Calculated results with some random noise added

monoclinic ZrO2, Sc_Zr–V_Zr complex [-5] by approximate HSE06 (remark: The guest and the vacancy have formal charges of one sign, so they may repel, and be kept together only by the definition) => kinetic barrier to long-range diffusion (along [0 0 1]) 1.9 eV
BN (space group P63/mmc), palladium migration by the interstitial mechanism, hexagonal, charge 0 by approximate r2SCAN => migration barrier (within the (0 0 1) plane) 0.43 eV
LaAlO3 (space group R-3c), interstitial ruthenium diffusion, rhombohedral, charge +1, unpaired electrons: 1 by approximate r2SCAN => hopping barrier for long-range diffusion (in all three dimensions) 2.53 eV
Si, C_Si-V_Si pair [-1], diamond-cubic, unpaired electrons: 1 by approximate HSE06 => migration barrier (in all three dimensions) 2.93 eV
SnO (space group P4/nmm), Cr migration by the interstitial mechanism, tetragonal, charge 0, unpaired electrons: 2 by approximate r2SCAN (remark: At the lowest form or the saddle a carrier is only weakly bound, and spreads over much of the supercell; If the spin changes on the way, to 4 unpaired electrons, the barrier in r2SCAN in the smaller cell could be as low as 1.52 eV) => migration barrier (within the (0 0 1) plane) 2.08 eV
Rh (space group Fm-3m), silver migration by the vacancy mechanism, fcc, on Rh's site, paired with a vacancy of Rh by approximate r2SCAN => long-range migration barrier (in all three dimensions) 1.53 eV
ZnS (space group F-43m), Sn substituting Zn and migrating via a Zn vacancy with charge 0, zinc-blende by approximate r2SCAN => rate-limiting migration barrier (in all three dimensions) 1.15 eV
GaSb (space group F-43m), mobile interstitial La with charge +3, zinc-blende by approximate r2SCAN => migration enthalpy (in all three dimensions) 1.49 eV